The numbers that follow are not calculations or measurements: all are machine-learned estimates of what the specified method would give. Some random noise has been added.

Density functional theory with estimated HSE06 puts the binding energy (neutral pair relative to its separate neutral parts, positive if bound) for the nearest-neighbour pair of a single Ti interstitial and an interstitial S atom in silicon at 0.95 eV.
For the interstitial detachment energy (cost of moving the added interstitial far from the cluster, all species neutral) for interstitial Fe bound to a cluster of four Be substituted next to a vacancy in Ge, the estimated HSE06 value is 1.7 eV.
Within the estimated HSE06 approximation, the binding energy (drop in energy from two distant neutral defects to one neutral pair) for a pair of adjacent defects in SiGe comprising the Ni_Si substitutional defect and a single Ta atom replacing Si takes the value 2.10 eV.
According to estimated HSE06, the pair binding energy for the nearest-neighbour pair of Co on a host lattice site and Mo on a host lattice site in Ge (remark: all defects neutral) equals 1.1 eV.
Next is a defect pair in SiGe, ordered as zinc blende (the real alloy is random) with one Li atom in place of a host Ge atom next to the Al_Si substitutional defect, where estimated HSE06 puts the binding energy (neutral pair relative to its separate neutral parts, positive if bound) at 0.9 eV.
At the estimated HSE06 level, the sequential binding energy (energy with which the preformed neutral cluster holds one further neutral interstitial) for germanium containing a single Pd interstitial attached to the vacancy-dopant cluster Be4V is 2.4 eV.
Estimated incremental binding energy (separate cluster and interstitial minus the combined complex, all neutral) for germanium containing one Cr atom in an interstitial position attached to the dopant-decorated vacancy Si2V (estimated HSE06): 3.5 eV.
Q: What is the estimated HSE06 total vacancy-dopant binding energy for a vacancy decorated with one Zn and one Mg on adjacent substitutional sites in germanium (remark: all defects neutral)? A: 2.9 eV.
Density functional theory with estimated HSE06 puts the trap binding energy (last interstitial only, all species neutral, positive if trapped) for the complex formed when an extra Cr atom between lattice sites joins a monovacancy with four Bi substituted in its first shell in Si at 0.6 eV.
In this work, the pair binding energy (energy of the isolated neutral defects minus that of the neutral pair) for one B atom in an interstitial position directly beside a single Au atom replacing Si in SiGe at the estimated HSE06 level is 1.99 eV.
The estimated HSE06 functional places the pair dissociation energy (energy needed to split the neutral pair into isolated neutral defects) for one Cr atom in place of a host Ge atom in the first coordination shell of interstitial Cl in germanium at about 1.2 eV.
